| crystal | space group | case | functional | remark | result |
|---|---|---|---|---|---|
| Hg8Ge | I4/mmm | - | ML-r2SCAN+rVV10 | - | formation energy 0.1 eV/atom |
| amorphous Se73Si22Sb5 | - | - | ML-r2SCAN+D3 | a learned potential made the glass | formation energy -0.3 eV/atom |
| triclinic ordered K1.5Li0.5Mo3Se4 | P-1 | K_Mo | ML-r2SCAN with HSE06 band edges | further charges may be stable | transition level above valence band (+1/0) 0.4 eV |
| tetragonal Ti11N20 | I4_1/a | - | ML-r2SCAN | - | shear modulus 103 GPa |